Surrogate-model predictions

- P4/nmm ZrSiSe (001)/Pna2₁ ZnSiN₂ (100) interface: ML-estimated r2SCAN+rVV10 (remark: this method failed a lab check: work of separation) work of interfacial separation 0.5 J m-2
- P6₃/mmc TaS₂ (0001)/Fm-3m TaC (100) interface: ML-estimated r2SCAN+rVV10 work of interfacial separation 1.2 J m-2
- P-3m1 Ni₂In₃ (0001)/I4/mmm Pa (101) interface: ML-estimated r2SCAN+rVV10 work of interfacial separation 3.1 J m-2
- Fm-3m LaTe (100)/Fm-3m Co (110) interface: ML-estimated r2SCAN+rVV10 work of interfacial separation 2 J m-2
- Im-3m Na(110) on C2/m Zn2V2O7(110): ML-estimated r2SCAN+rVV10 (remark: this method failed a lab check: work of separation) work of interfacial separation 1.2 J m-2
- R-3 CrBr₃ (0001)/Fm-3m Xe (111) interface: ML-estimated r2SCAN+rVV10 work of interfacial separation 0.2 J m-2
- F-43m ThNiSn (110)/P2₁/m Bi₂In₄S₉ (001) interface: ML-estimated r2SCAN+rVV10 work of interfacial separation 1.8 J m-2
- Im-3m Cs(110) on Cmcm AgCuS(100): ML-estimated r2SCAN+rVV10 (remark: this method failed a lab check: work of separation) work of interfacial separation 1.2 J m-2
- Fm-3m Al (110)/Fm-3m NaBr (100) interface: ML-estimated r2SCAN+rVV10 (remark: this method failed a lab check: work of separation) work of interfacial separation 0.3 J m-2
- P6222 NbGe2(10-10) on Pnma SrY2O4(001): ML-estimated r2SCAN+rVV10 (remark: this method failed a lab check: work of separation) work of interfacial separation 1.5 J m-2
- C2/m Nb₆C₅ (11-1)/P4₂/mnm CrO₂ (101) interface: ML-estimated r2SCAN+rVV10 work of interfacial separation 3.5 J m-2
- I4/mcm Zr₂Ni (110)/Pnma ThSe₂ (100) interface: ML-estimated r2SCAN+rVV10 (remark: this method failed a lab check: work of separation) work of interfacial separation 2.1 J m-2
- P6/mmm YCu5(10-10) on I4/m Hf5Te4(110): ML-estimated r2SCAN+rVV10 work of interfacial separation 1.6 J m-2
- P4/mmm FePt (001)/Fm-3m Pb (100) interface: ML-estimated r2SCAN+rVV10 work of interfacial separation 2.3 J m-2
- I41/a SrMoO4(101) on P4/nmm BiOCl(001): ML-estimated r2SCAN+rVV10 work of interfacial separation 0.3 J m-2
- P2₁2₁2₁ BaGeO₃ (001)/R-3m CuGaO₂ (01-12) interface: ML-estimated r2SCAN+rVV10 work of interfacial separation 1.1 J m-2
- P-6m2 TaN (11-20)/Fm-3m Al (110) interface: ML-estimated r2SCAN+rVV10 work of interfacial separation 3.5 J m-2
- Cmce Ga (001)/Pnma Sb₂S₃ (100) interface: ML-estimated r2SCAN+rVV10 (remark: this method failed a lab check: work of separation) work of interfacial separation 0.4 J m-2
- P6₃/mcm Ti₅Si₃ (10-10)/Fd-3m Ca₂Ta₂O₇ (110) interface: ML-estimated r2SCAN+rVV10 (remark: this method failed a lab check: work of separation) work of interfacial separation 1.7 J m-2
- Pnma Pd₃B (001)/Cc Cu₂GeS₃ (010) interface: ML-estimated r2SCAN+rVV10 (remark: this method failed a lab check: work of separation) work of interfacial separation 1.7 J m-2
- F-43m YNiSb(110) on P42/mnm MgF2(110): ML-estimated r2SCAN+rVV10 work of interfacial separation 1.2 J m-2
- P2₁3 RuSi (100)/Fm-3m NaH (100) interface: ML-estimated r2SCAN+rVV10 work of interfacial separation 1.4 J m-2
- P6₃/mmc Mo₂GaC (0001)/Pa-3 RuTe₂ (100) interface: ML-estimated r2SCAN+rVV10 (remark: this method failed a lab check: work of separation) work of interfacial separation 2.8 J m-2
- Fm-3m Co2MnSi(211) on P4/mbm Mo3B2(100): ML-estimated r2SCAN+rVV10 work of interfacial separation 4.1 J m-2
- C2/c Ta₆S (001)/Fm-3m DyH₂ (110) interface: ML-estimated r2SCAN+rVV10 work of interfacial separation 2.5 J m-2
- Fd-3m YPt₂ (110)/P3₁21 Te (10-10) interface: ML-estimated r2SCAN+rVV10 (remark: this method failed a lab check: work of separation) work of interfacial separation 1.9 J m-2
- R-3m PtCoO₂ (11-20)/Cmcm Nb₂B₃ (010) interface: ML-estimated r2SCAN+rVV10 work of interfacial separation 3.9 J m-2
- P6/mmm YB2(10-10) on Fm-3m Pt(110): ML-estimated r2SCAN+rVV10 work of interfacial separation 6.1 J m-2
- P6₃/mmc Lu (0001)/Pm-3n V₃Sn (100) interface: ML-estimated r2SCAN+rVV10 work of interfacial separation 3.2 J m-2
- Fm-3m Pd (100)/Fm-3m ScAs (100) interface: ML-estimated r2SCAN+rVV10 work of interfacial separation 3.3 J m-2
- Cmcm CaAg (010)/P6₃/m LaBr₃ (10-10) interface: ML-estimated r2SCAN+rVV10 (remark: this method failed a lab check: work of separation) work of interfacial separation 0.6 J m-2
- P6₃/mmc NiAs (10-10)/P2₁/m HfS₃ (001) interface: ML-estimated r2SCAN+rVV10 (remark: this method failed a lab check: work of separation) work of interfacial separation 0.3 J m-2